# Machine-learning estimates for real and hypothetical materials

Within ML-DFT-r2SCAN, tetragonal Fe3LaTa2 (space group P4/mmm) is found to have a plasma energy in r2SCAN of 3.42 eV. trigonal Al2C2CrTa3 (space group P3m1) was studied in ML-DFT-r2SCAN, where its plasma frequency equals 3.40 eV. hexagonal Ag5Pd3Zn (space group P63/mcm) was studied in ML-DFT-r2SCAN, where its plasma frequency equals 6.01 eV. Within ML-DFT-r2SCAN, rhombohedral Ag3In3Mg (space group R3m) is found to have a plasma frequency of 6.73 eV. Within ML-DFT-r2SCAN, monoclinic Fe4PtRh (space group Pc) is found to have a plasma frequency of 4.61 eV. Within ML-DFT-r2SCAN, tetragonal Ga3Pt4SbSr2 (space group P-4m2) is found to have a plasma frequency of 4.21 eV. Within ML-DFT-r2SCAN, tetragonal GeMnSi3Y (space group I4mm) is found to have a plasma frequency of 2.80 eV. tetragonal Au2CNV6 (space group P4/mmm) was studied in ML-DFT-r2SCAN, where its plasma frequency equals 2.32 eV. Within ML-DFT-r2SCAN, triclinic BaCa5In5Mg2 (space group P1) is found to have a plasma frequency of 2.40 eV. Within ML-DFT-r2SCAN, BaAuSn2Ga (space group Imm2) is found to have a plasma frequency of 4.39 eV. YPt6Zn (space group Pna21) was studied in ML-DFT-r2SCAN, where its plasma frequency equals 3.76 eV. Within ML-DFT-r2SCAN, orthorhombic CuGe4La2Pt (space group Amm2) is found to have a plasma frequency of 3.67 eV. Sc21Ga8Si9Ge (space group R3) was studied in ML-DFT-r2SCAN, where its plasma frequency equals 1.42 eV. orthorhombic BiN2STi4 (space group P222) was studied in ML-DFT-r2SCAN, where its plasma frequency equals 3.34 eV. Within ML-DFT-r2SCAN, orthorhombic CaIrRuY (space group Amm2) is found to have a plasma frequency of 3.39 eV. Mg2ScZnCuAu4 (space group Cmmm) was studied in ML-DFT-r2SCAN, where its plasma frequency equals 6.41 eV. orthorhombic magnesium aluminum boride (space group Imma) was studied in ML-DFT-r2SCAN, where its plasma frequency equals 2.44 eV. tetragonal La4OSb2 (space group I-4m2) was studied in ML-r2SCAN+rVV10, where its plasma frequency equals 2.08 eV. monoclinic Fe2Ir2Pt5 (space group C2/m) was studied in ML-DFT-r2SCAN, where its plasma frequency equals 3.41 eV. Within ML-DFT-r2SCAN, tetragonal ordered Ba0.1875Sr0.75Ca0.0625 (space group P4/mmm) is found to have a plasma frequency of 1.71 eV. Within ML-DFT-r2SCAN, cubic Ba2Pd (space group Fd-3m) is found to have a plasma frequency of 1.92 eV. Within ML-DFT-r2SCAN, tetragonal CuNb2 (space group I4/mmm) is found to have a plasma frequency of 5.48 eV. orthorhombic AgIn2La (space group Cmcm) was studied in ML-DFT-r2SCAN, where its plasma frequency equals 3.26 eV. Within ML-DFT-r2SCAN, orthorhombic ordered SrPdGa0.5Al0.5 (space group Ibam) is found to have a plasma frequency of 4.23 eV. Within ML-DFT-r2SCAN, Ru3Pt (space group R-3m) is found to have a plasma frequency of 7.64 eV. hexagonal InOU (space group P-62m) was studied in ML-DFT-r2SCAN, where its plasma frequency equals 2.18 eV. monoclinic Ga3Sn4Ti2 (space group C2/m) was studied in ML-DFT-r2SCAN, where its plasma frequency equals 3.43 eV. orthorhombic CGaRu3 (space group Pnnm) was studied in ML-DFT-r2SCAN, where its plasma frequency equals 3.63 eV. Nb4ScS7 (space group Cm) was studied in ML-r2SCAN+rVV10, where its plasma frequency equals 1.68 eV. Within ML-DFT-r2SCAN, Hf3Te6Pd2Rh (space group R-3m) is found to have a plasma frequency of 2.24 eV. Within ML-DFT-r2SCAN, monoclinic RuTcV4 (space group P21/c) is found to have a plasma frequency of 4.91 eV. Within ML-DFT-r2SCAN, tetragonal Pd14PtRh (space group P4/mmm) is found to have a plasma frequency of 5.61 eV.